Surrogate-model predictions

1. R-3c Zr3O(0001) on Pm-3n V3Si(111): ML-predicted r2SCAN+rVV10 W_sep 4.5 J m-2
2. rhombohedral Ti₅Al₂C₃ (0001)/cubic YMg (100) junction: ML-predicted r2SCAN+rVV10 W_sep 2.6 J m-2
3. α-Ti₃SiC₂ (0001)/hexagonal Nb₂AlC (0001) junction: ML-predicted r2SCAN+rVV10 W_sep 5.9 J m-2
4. cubic MgAg (111)/rock-salt LuN (100) junction: ML-predicted r2SCAN+rVV10 (remark: this method failed a lab check: work of separation) W_sep 1.4 J m-2
5. A15 Nb₃Au (110)/orthorhombic NbB (001) junction: ML-predicted r2SCAN+rVV10 W_sep 4.8 J m-2
6. body-centered tetragonal In (001)/hexagonal Mg (101̄0) junction: ML-predicted r2SCAN+rVV10 W_sep 1.3 J m-2
7. bcc Cr (100)/cubic Ge (111) junction: ML-predicted r2SCAN+rVV10 (remark: this method failed a lab check: work of separation) W_sep 2.4 J m-2
8. cubic TiN (100)/orthorhombic Nb₂C (100) junction: ML-predicted r2SCAN+rVV10 W_sep 3 J m-2
9. hexagonal Nb₂AlC (101̄0)/rock-salt LiH (100) junction: ML-predicted r2SCAN+rVV10 (remark: this method failed a lab check: work of separation) W_sep 0.8 J m-2
10. Pm-3m ScPt(111) on Im-3m Fe(110): ML-predicted r2SCAN+rVV10 W_sep 3.2 J m-2
11. Pt(001) on HfO2(001) (tetragonal zirconia structure): ML-predicted r2SCAN+rVV10 (remark: this method failed a lab check: a work of adhesion's change between two substrates) W_sep 1.3 J m-2
12. hexagonal Ta₂AlC (0001)/β-NaN₃ (112̄0) junction: ML-predicted r2SCAN+rVV10 (remark: this method failed a lab check: work of separation) W_sep 0.8 J m-2